These calculated values have been blurred a little, so none is exact

| compound | space group | case | functional | remark | result |
|---|---|---|---|---|---|
| BN | #194 | H_i diffusion, hexagonal, 1+ charge state | approximate r2SCAN | - | migration energy for two-dimensional diffusion in the (0 0 1) plane 0.79 eV |
| Al2O3 | #12 | F_i diffusion, θ-phase, 1- charge state | approximate HSE06 | - | migration energy along [0 1 0] 0.48 eV |
| BAs | #216 | migration of the Zr_B–V_B pair, zinc-blende, 2- charge state | approximate r2SCAN | - | barrier to long-range migration in three dimensions 2.81 eV |
| YOF | #166 | W_i diffusion, rhombohedral, 2+ charge state | approximate r2SCAN | In r2SCAN the search met a form with two or more host atoms on other elements' sites, 3.1 eV under the path's top | migration energy for two-dimensional diffusion in the (0 0 1) plane 3.94 eV |